{"compound": "magnesium hydroxyfluoride", "space_group": "Pnma, orthorhombic", "method": "ML-r2SCAN meta-GGA", "stiffness coefficient c44 [GPa]": 45.7}
{"compound": "Cu₃MgPt₄", "space_group": "Pmma, orthorhombic", "method": "ML-r2SCAN meta-GGA", "ε″(633 nm)": 19.1}
{"compound": "O₈RaSrTe₂", "space_group": "I-4m2, tetragonal", "method": "ML-r2SCAN meta-GGA", "in-plane electron effective mass m*ab [m0]": 0.59}
{"compound": "palladium diselenide", "space_group": "Pa-3, cubic", "system": "T = 300 K", "method": "ML-r2SCAN meta-GGA", "κL [W/m-K]": 2.49}
{"compound": "CdMg₄Se₅", "space_group": "P3m1, trigonal", "method": "ML-r2SCAN+rVV10 and r2SCAN", "stiffness coefficient c33 [GPa]": 84}
{"compound": "Cu₃F₈K", "space_group": "C2/m, monoclinic", "system": "Ag_K", "method": "ML-r2SCAN, against HSE06's band edges", "ionization energy of the deepest defect level, measured from the nearer band edge [eV]": 0.97}
{"compound": "C22H32Na2O16", "space_group": "P-1", "method": "ML-r2SCAN and r2SCAN+rVV10", "ionic part of the relative permittivity": 1.57}
{"compound": "Ca₂GeMnO₆", "space_group": "P2₁/c, monoclinic", "system": "T = 300 K", "method": "ML-r2SCAN+U", "phonon thermal diffusivity [mm²/s]": 2.54}